Machine-learning estimates for known or invented materials (not calculations).

Calculations on Zr4Ti4IrPt7 (P63/mmc) with ML-r2SCAN meta-GGA yield an elastic constant (C13) of 132 GPa. With ML-r2SCAN+rVV10, we obtain for Ga2Mg2Te2Se3 (No. 164) an elastic constant (C13) of 13 GPa. With ML-r2SCAN meta-GGA, we obtain for Pb2Pd3Cu7Ca18 (No. 99) an elastic constant (C13) of 24 GPa. Calculations on TeRhGe3 (No. 107) with ML-r2SCAN meta-GGA yield an elastic constant (C13) of 64 GPa.